Estimates, from a fitted model

Columns: ML-estimated band gap [eV]; ML-estimated Young's modulus [GPa]
Ba2Si2PtO7: 3.43 100
RbPrBaSe3: 2.88 47
NaBaO2: 3.29 75
Cd0.5Mg0.5Ga2Se4: 2.56 53
RbAlSn2S6: 2.71 36
BaSrBi4O8: 2.77 54
Bi1.67Sb0.33Te3: 0.15 49
CaRe2H2O9: 3.87 50
Al1.9Ga0.1O3: 8.28 380
Gd5Cd3AgS11: 2.33 71
PbS2Cl6: 2.91 18
Li2Rh2GeS6: 1.53 79
H6O20Se2N2F12: 3.83 16
Yb0.94Ho0.06VO4: 3.78 150
Ca0.02Zn0.98O: 3.29 110
Sb0.03As0.97S: 2.20 19
Ag2GeS0.8Se2.2: 1.36 36
Ca2Ga7Ag3O14: 3.31 90
Mn0.4Zn0.6GeN2: 2.70 210
Bi2Te2.44Se0.56: 0.23 49
TeMnO4: 2.52 140
Rb0.02Tl0.98Cl: 3.36 23
Mo0.3Ge0.7S2: 1.81 41
Ba1.6Ca0.4CdNAs: 0.97 74